Machine-learning estimates, not calculations

surrogate HSE06 gives Sr on Ga's site next to interstitial H in wurtzite GaN (space group P63mc) an association energy for Sr_Ga(0) + H_i(+1) → Sr_Ga–H_i(+1) of 1.04 eV.

ML-estimated HSE06 gives P on In's site next to interstitial Li in zinc-blende InP (space group F-43m) a complex binding energy with E_F at mid-gap of -0.26 eV.

ML-HSE06 gives Fe on Al's site next to Hf on Al's site in corundum (Al2O3) (remark: shallow levels aren't counted) a transition level above valence band (+1/0) of 3.43 eV.

surrogate HSE06 hybrid DFT gives vanadium interstitial migration in ordered crystalline InGaZnO4 (space group P2/m) (q=+2) a migration barrier of 1.21 eV.

ML-predicted HSE06 gives one Mg atom in place of a host Zr atom with Nb at a site normally held by Zr as its nearest neighbour in monoclinic ZrO2 (remark: shallow levels aren't counted) an energy of the -2/-3 transition above the valence band top of 4.84 eV.

estimated HSE06 gives the vanadium interstitial neighboring substitutional palladium in diamond (C) (remark: shallow levels aren't counted) a transition level below conduction band (+1/0) of 3.25 eV.

ML-HSE06 predicts that Na on the Hf sublattice and a single Sc atom replacing Hf on neighbouring sites in HfO2 (space group Pca21) has a charge-conserving binding energy for Na_Hf(0) + Sc_Hf(0) → Na_Hf–Sc_Hf(0) of 0.85 eV.

estimated HSE06 predicts that carbon in place of one oxygen atom next to phosphorus replacing an indium atom in bixbyite In2O3 (remark: shallow levels aren't counted) has a ε(+5/+4) above the valence band maximum of 1.41 eV.

estimated HSE06 gives a nearest-neighbor pair of an oxygen interstitial and phosphorus replacing a boron atom in cubic BAs (remark: shallow levels aren't counted) a +1/0 thermodynamic level (from VBM) of 1.15 eV.

estimated HSE06 predicts that a Re_Ga substitution paired with zinc at a gallium site in β-Ga2O3 (remark: shallow levels aren't counted) has a transition level above valence band (+2/+1) of 1.87 eV.

ML-estimated HSE06 predicts that the Ga_B-N_B pair in h-BN (space group P63/mmc) (remark: shallow levels aren't counted) has a transition level for 0/-1 relative to the VBM of 4.55 eV.

surrogate HSE06 gives the nearest-neighbour pair of Ta on the Ce sublattice and Li at an interstitial site in ceria (CeO2) (space group Fm-3m) a E_B (neutral) of 0.63 eV.

estimated HSE06 predicts that the Si_Hf substitutional defect paired with one O atom in place of a host Si atom at nearest-neighbour distance in zircon-type HfSiO4 has a binding energy (attraction positive) for O_Si(0) + Si_Hf(0) → O_Si–Si_Hf(0) of 1.11 eV.

estimated HSE06 predicts that Ca on the W site paired with a Be atom at an interstitial site in 2H-WSe2 (space group P63/mmc) has a binding energy for all-neutral constituents of 3.32 eV.

ML-HSE06 predicts that a nitrogen interstitial beside a B_Mg substitution in MgO (space group Fm-3m) (remark: shallow levels aren't counted) has a transition level above valence band (-1/-2) of 6.19 eV.

ML-predicted HSE06 gives a single Be atom replacing Hf adjacent to a single Y atom replacing Zr in Hf0.5Zr0.5O2 in hafnia's polar orthorhombic form, with Hf and Zr in alternate (001) planes a binding energy with pair and constituents neutral of 1.49 eV.

surrogate HSE06 gives the Ba_C substitutional defect and substitutional Ni on the Si site side by side in 3C-SiC a pair binding energy for a Fermi level at the conduction band's bottom of 1.03 eV.

ML-estimated r2SCAN predicts that B on interstitial sites [+3] in bixbyite Y2O3 has a migration energy of 2.02 eV.

surrogate HSE06 predicts that P on the Si site next to interstitial Cu in α-quartz SiO2 has a complex binding energy for total charge +3 of -2.03 eV.

ML-estimated HSE06 gives a complex of a B_Ge substitution and an extra, interstitial chlorine atom in germanium a binding energy (positive if they attract) (B_Ge(-1) + Cl_i(+1) → B_Ge–Cl_i(0)) of 0.67 eV.

ML-HSE06 predicts that a nearest-neighbor pair of a Si atom occupying a Sr site and Ge in place of one Sr atom in tetragonal SrTiO3 (space group I4/mcm) (remark: shallow levels aren't counted) has a +4/+2 level, VBM-referenced of 2.26 eV.

ML-r2SCAN predicts that migration of interstitial hafnium in ZnS (space group F-43m) (zinc-blende, charge 0) has a kinetic barrier to long-range diffusion of 1.27 eV.

ML-estimated HSE06 predicts that a chromium interstitial next to a copper atom at an interstitial site in diamond cubic Si has a binding energy (Fermi level at mid-gap) of 0.12 eV.

surrogate HSE06 gives the Hf_In-V_In pair in CuAu-I ordered InGaAs2 (space group P-4m2) (an ordered alloy) a complex binding energy, Hf_In(+1) + v_In(-1) → Hf_In–v_In(0) of 0.42 eV.